Machine-learning estimates, not calculations

ML-predicted r²SCAN+rVV10 run on rhombohedral trifluoride-structured AlF3(11−20) covered by Pb(001) (remark: this method failed a lab check: a work of adhesion's change between two substrates) finished: work of separation = 0.27 J/m²
ML-predicted r²SCAN+rVV10 run on MgAg(111) [Pm-3m]/TaAs2(20-1) [C2/m] interface finished: work of separation = 1.82 J/m²
ML-predicted r²SCAN+rVV10 run on NbB2(0001) [P6/mmm]/YAlO3(110) [Pnma] interface (remark: this method failed a lab check: work of separation) finished: work of separation = 2.17 J/m²
ML-predicted r²SCAN+rVV10 run on TiO2-terminated cubic perovskite-structured BaTiO3(001) covered by Ru(0001) (remark: this method failed a lab check: a work of adhesion's change between two substrates) finished: work of separation = 2.25 J/m²
ML-predicted r²SCAN+rVV10 run on AuSn4(010) [Ccce]/BaNb4O6(001) [P4/mmm] interface finished: work of separation = 0.78 J/m²
ML-predicted r²SCAN+rVV10 run on YB6(111) [Pm-3m]/SrCl2(111) [Fm-3m] interface (remark: this method failed a lab check: work of separation) finished: work of separation = 0.31 J/m²
ML-predicted r²SCAN+rVV10 run on Ca2PI(10-14) [R-3m]/ZnRh2O4(100) [Fd-3m] interface finished: work of separation = 2.23 J/m²
ML-predicted r²SCAN+rVV10 run on Fm-3m MnS(100) on I4/mmm Ca4Sb2O(001) finished: work of separation = 0.61 J/m²
ML-predicted r²SCAN+rVV10 run on NbTe2(20-1) [C2/m]/ZrS2(0001) [P-3m1] interface (remark: this method failed a lab check: work of separation) finished: work of separation = 0.34 J/m²
ML-predicted r²SCAN+rVV10 run on Pt(111) on Mo-ended Mo3Si(110) (A15 structure) (remark: this method has passed no lab check, and failed one on pairs that react) finished: work of separation = 5.02 J/m²
ML-predicted r²SCAN+rVV10 run on BaMoO4(112) [I41/a]/SrBi2Ta2O9(100) [Cmc21] interface finished: work of separation = 0.94 J/m²
ML-predicted r²SCAN+rVV10 run on Hf3AlN(010) [Cmcm]/PdCu3(110) [Pm-3m] interface finished: work of separation = 4.49 J/m²
ML-predicted r²SCAN+rVV10 run on NdSe(100) [Fm-3m]/BaMg2Sb2(0001) [P-3m1] interface (remark: this method failed a lab check: work of separation) finished: work of separation = 0.84 J/m²
ML-predicted r²SCAN+rVV10 run on GaP(110) [F-43m]/SrTa2O6(001) [Pnma] interface finished: work of separation = 0.56 J/m²
ML-predicted r²SCAN+rVV10 run on CrO2(100) [P42/mnm]/ZrIr3(111) [Pm-3m] interface finished: work of separation = 2.22 J/m²
ML-predicted r²SCAN+rVV10 run on Imma BaAg2(112) on Cmce P(010) (remark: this method failed a lab check: work of separation) finished: work of separation = 0.96 J/m²